Approximate values from a learned model (not first-principles results)

At the ML-r2SCAN+rVV10 with HSE06 band edges level, P63/mmc GaSe(0001) on P42/nmc ZrO2(101), fit 2 shows a conduction offset (film less substrate) of -1.37 eV. At the ML-r2SCAN level, tetragonal YNiAuSi2 in I-4m2 shows a resistivity times mean free path along best axis of 10.1 ×10⁻¹⁶ Ω m². At the ML-r2SCAN+rVV10 level, AsScS3 in P21/m shows a vibrational free energy (298 K) of -4 meV/atom. At the ML-r2SCAN level, triclinic Sr8Am3Zr3Sc2O23 in P1 (T = 300 K) shows a heat capacity weighted anharmonic linewidth percent of frequency of 3.42. According to ML-r2SCAN, orthorhombic TlAlSnS4 in Imma (T = 300 K) has an isochoric heat capacity of 1.57 MJ/(m³ K). At the ML-r2SCAN+rVV10 level, WMo3S2Se6 in P3m1 shows a distance to the next conduction band of 0.22 eV. According to ML-r2SCAN, orthorhombic BaCaSi in Pnma has a vibrational free energy (298 K) of -40 meV/atom. According to ML-r2SCAN, tetragonal HfIrFe2 in P4/mmm has a Poisson ratio of 0.348. According to ML-r2SCAN+U and HSE06, hexagonal Cs4GaRu3F16 in P-62m has a largest harvesting figure of 0.00 GPa. According to ML-r2SCAN, Co2AlIn2 in P3m1 has a Young's modulus of 145 GPa. At the ML-r2SCAN level, tetragonal RuCuTeF in P4/nmm shows a Young's modulus of 64 GPa. At the ML-r2SCAN+rVV10 level, Fm-3m GeTe(110) on P42/mnm SnO2(100), fit 2 shows a shortest distance across of 1.89 Å. At the ML-r2SCAN+U and PBEsol+U level, orthorhombic Zn3Mn2O7 in Cmc21 shows an ionic permittivity of 16.7. At the ML-r2SCAN level, monoclinic Ca4Pd4Sn3 in C2/c shows an absorption of a small sphere in water (700 to 1350 nm) of 5.85 μm²/μm³. At the ML-r2SCAN shifted to the HSE06 gap level, CsRb3Re4O16 in P-1 shows an onset of direct absorption at 10 per μm of 5.70 eV. According to ML-r2SCAN+rVV10, tetragonal As2NCl9 in P42/m has an electron density of states mass of 1.69 m_e.